Neither calculated nor measured, every value below is a machine-learned model's estimate of what the named method would find. Some random noise has been added.

The entry for the interface between Tl(0001) and W2C(111) (ζ-Fe2N structure) containing F at a dose of 8.2e14 cm^-2 (remark: not checked against measurements) records the ML-estimated r2SCAN work of separation after relaxation as 0.7 J/m2.
The ML-estimated r2SCAN data give the best-site segregation energy for the Cu_i defect at the Zr5Ge3/Ge(110) interface (remark: an idealized interface) as -1.7 eV.
Method: ML-estimated HSE06; property: pair binding energy (energy of the isolated neutral defects minus that of the neutral pair); structure: Ta at an interstitial site and an extra Sc atom between lattice sites on neighbouring sites in ZnTe (F-43m); value: 1.1 eV.
What does ML-estimated r2SCAN+rVV10 give for the relaxed separation work of a film of Ir(111) on B-type pentoxide-type Nb2O5(110) with 1.4e15 F atoms per square centimetre at the interface (remark: this method failed a lab check: a work of adhesion's change between two substrates)? 1.2 J/m2.
Our ML-estimated HSE06 estimate of the association energy (energy released on pairing, with all species neutral) for the 1NN complex of a vacancy with the Ag interstitial in Ge (Fd-3m) is 3.01 eV.
Turning to the Zn interstitial in the interfacial region of GdSi2/Ge(111) (remark: an idealized interface), the ML-estimated r2SCAN segregation energy (best interface site versus semiconductor bulk, negative values favour pile-up) amounts to about -2.62 eV.
At the ML-estimated r2SCAN+rVV10 level, the relaxed separation energy per unit area for a layer of Sb(0001) on a substrate of KMgF3(110) (cubic perovskite structure) with 0.50 ML of C sandwiched between them (remark: this method failed a lab check: a work of adhesion's change between two substrates) is 0.2 J/m2.
We consider the 1NN complex of Cr occupying one Ge site with one C atom in place of a host Si atom in SiGe (F-43m), for which the ML-estimated HSE06 pair stabilization energy (energy saved by combining two neutral defects into a neutral complex) is 1.3 eV.
We consider the Mo(110)-on-ZrC(110) (rock salt structure) interface carrying Cl at 1/4 monolayer coverage (remark: this method has passed no lab check, and failed one on pairs that react), for which the ML-estimated r2SCAN+rVV10 film-substrate work of separation (including relaxation, with the impurity remaining on the surface where it is more stable) is 2.3 J/m2.
For the interface segregation energy (lowest-energy interface site minus semiconductor bulk site) of the Cd/SiGe(110) interface with the Zr_i defect (remark: an idealized interface), ML-estimated r2SCAN yields -1.8 eV.
The ML-estimated HSE06 prediction for the neutral binding energy (referenced to the two isolated neutral defects, positive if pairing is favoured) of a complex of an interstitial S atom and one Ni atom in place of a host Si atom at nearest-neighbour separation in SiGe (F-43m) is 1.4 eV.
Using ML-estimated HSE06, we find that the pair binding energy (energy of the isolated neutral defects minus that of the neutral pair) for interstitial W next to one N atom in place of a host O atom in hexagonal La2O3 is 4.4 eV.
Here the bulk-to-interface segregation energy for C occupying one Si site where La meets Si(111) (remark: an idealized interface) is given by ML-estimated r2SCAN as -0.9 eV.
We consider an extra B atom between lattice sites at an interface site in the PdCu3/Si(111) stack (remark: an idealized interface), for which the ML-estimated r2SCAN segregation energy (dopant energy at the best interface site minus that inside the semiconductor) is about -3.0 eV.
